Estimated by a model fitted to DFT

{"formula": "rhombohedral LaAlO3", "sg": "R-3c", "case": "K on La's site next to S on O's site", "xc": "surrogate HSE06", "association energy for (K_La-S_O)⁻² formed from K_La⁻² + S_O⁰ (> 0 is attractive) [eV]": 0.19}
{"formula": "h-BN", "sg": "P63/mmc, hexagonal", "case": "pair made of an interstitial vanadium atom and Li replacing B", "xc": "ML-estimated HSE06", "association energy for (Li_B-vanadium_i)⁺² formed from Li_B⁰ + vanadium_i⁺² (> 0 is attractive) [eV]": 3.03}
{"formula": "wurtzite GaN", "sg": "P63mc", "case": "As on N's site next to interstitial O", "xc": "ML-HSE06", "association energy for (As_N-O_i)⁰ formed from As_N⁰ + O_i⁰ (> 0 is attractive) [eV]": 0.08}
{"formula": "wurtzite AlN", "sg": "P63mc", "case": "As on N's site next to interstitial H", "xc": "ML-HSE06", "association energy for (As_N-H_i)⁻¹ formed from As_N⁰ + H_i⁻¹ (> 0 is attractive) [eV]": 0.28}
{"formula": "CaF2", "sg": "Fm-3m", "case": "Te on F's site next to interstitial F", "xc": "ML-estimated HSE06", "association energy for neutral pair from neutral constituents (> 0 is attractive) [eV]": 3.78}
{"formula": "alpha-quartz SiO2", "sg": "P3221, trigonal", "case": "S_O–F_O center", "xc": "ML-predicted HSE06", "association energy for (F_O-S_O)⁺² formed from F_O⁺¹ + S_O⁺¹ (> 0 is attractive) [eV]": -0.47}
{"formula": "bixbyite In2O3", "sg": "Ia-3", "case": "Be on In's site next to F on O's site", "xc": "ML-estimated HSE06", "association energy for neutral pair from neutral constituents (> 0 is attractive) [eV]": 2.36}
{"formula": "ZnGaInO4", "sg": "P2/m, monoclinic", "case": "V_Zn–Lu_Ga center, ordered mixed crystal", "xc": "surrogate HSE06", "association energy for (Lu_Ga-V_Zn)⁺¹ formed from Lu_Ga⁰ + V_Zn⁺¹ (> 0 is attractive) [eV]": 0.41}
{"formula": "4H-SiC", "case": "Zn_C–Ti_Si center", "xc": "ML-HSE06", "association energy for (Ti_Si-Zn_C)⁰ formed from Ti_Si⁰ + Zn_C⁰ (> 0 is attractive) [eV]": 0.98}
{"formula": "theta-Al2O3", "sg": "C2/m, monoclinic", "case": "Sc_Al–As_O center", "xc": "ML-predicted HSE06", "association energy for (As_O-Sc_Al)⁺¹ formed from As_O⁺¹ + Sc_Al⁰ (> 0 is attractive) [eV]": 0.19}
{"formula": "tungstenite (WS2)", "sg": "P63/mmc, hexagonal", "case": "Ti_W–Fe_W center", "xc": "surrogate HSE06", "association energy for (Fe_W-Ti_W)⁻² formed from Fe_W⁰ + Ti_W⁻² (> 0 is attractive) [eV]": -0.08}
{"formula": "antiferrodistortive TiSrO3", "case": "La_Sr–In_Sr center", "xc": "ML-estimated HSE06", "association energy for (In_Sr-La_Sr)⁺¹ formed from In_Sr⁰ + La_Sr⁺¹ (> 0 is attractive) [eV]": -0.15}
{"formula": "sinoite (Si2N2O)", "case": "Zn_Si–S_N center", "xc": "surrogate HSE06", "association energy for (S_N-Zn_Si)⁰ formed from S_N⁺¹ + Zn_Si⁻¹ (> 0 is attractive) [eV]": 1.69}
{"formula": "HfO2", "sg": "Pca21, orthorhombic", "case": "Zr_Hf–Hf_O center", "xc": "ML-predicted HSE06", "association energy for neutral pair from neutral constituents (> 0 is attractive) [eV]": 0.28}
{"formula": "wurtzite ZnO", "sg": "P63mc", "case": "Be on Zn's site next to Cl on O's site", "xc": "estimated HSE06", "association energy for EF at the VBM (> 0 is attractive) [eV]": 0.28}
{"formula": "c-Si", "case": "pair made of an interstitial vanadium atom and an interstitial Mn atom", "xc": "ML-HSE06", "association energy for (Mn_i-vanadium_i)⁺¹ formed from Mn_i⁰ + vanadium_i⁺¹ (> 0 is attractive) [eV]": 1.11}